Estimates for ideal, clean interfaces

BaNiF6(10-10) [R-3m]/HfO2(10-1) [P21/c] interface by estimated r2SCAN+rVV10 => work of separation 1.01 J/m²
Nb3Se4(11-20) [P63/m]/TaAs(001) [I41md] interface by estimated r2SCAN+rVV10 => work of separation 2.06 J/m²
Hf2Ge(112) [I4/mcm]/NiSi2(110) [Fm-3m] interface by estimated r2SCAN+rVV10 => work of separation 3.07 J/m²
Cu(100) [Fm-3m]/Ti5Si3(0001) [P63/mcm] interface by estimated r2SCAN+rVV10 => work of separation 3.25 J/m²
P41212 SiO2(100) on C2/m Gd3BiO3(20-1) by estimated r2SCAN+rVV10 => work of separation 2.5 J/m²
Mg(0001) [P63/mmc]/CuGaSe2(101) [I-42d] interface by estimated r2SCAN+rVV10 (remark: this method failed a lab check: work of separation) => work of separation 0.94 J/m²
C(0001) [P63/mmc]/ZrSe2(0001) [P-3m1] interface by estimated r2SCAN+rVV10 (remark: this method failed a lab check: work of separation) => work of separation 0.34 J/m²
ScSi(001) [Cmcm]/FeNi3(100) [Pm-3m] interface by estimated r2SCAN+rVV10 => work of separation 3.86 J/m²
ScPd3(110) [Pm-3m]/VIr3(110) [Pm-3m] interface by estimated r2SCAN+rVV10 => work of separation 5.6 J/m²
ThN(100) [Fm-3m]/MoN(10-10) [P63mc] interface by estimated r2SCAN+rVV10 => work of separation 3.05 J/m²
Zr(0001) on LiF(110) (rock salt structure) by estimated r2SCAN+rVV10 (remark: this method failed a lab check: a work of adhesion's change between two substrates) => work of separation 0.8 J/m²
P4/mmm CoPt(101) on P6/mmm HfB2(11-20) by estimated r2SCAN+rVV10 => work of separation 3.89 J/m²
F-43m CdSe(110) on Fm-3m NaBr(100) by estimated r2SCAN+rVV10 => work of separation 0.3 J/m²
interface between Ba(110) and BaWO4(101) (scheelite structure) by estimated r2SCAN+rVV10 (remark: this method failed a lab check: a work of adhesion's change between two substrates) => work of separation 0.67 J/m²
PbZrO3(001) [Pbam]/BaTiO3(010) [Amm2] interface by estimated r2SCAN+rVV10 => work of separation 1.28 J/m²
Bi2O2Te(103) [I4/mmm]/SnF3(110) [Fm-3m] interface by estimated r2SCAN+rVV10 => work of separation 0.45 J/m²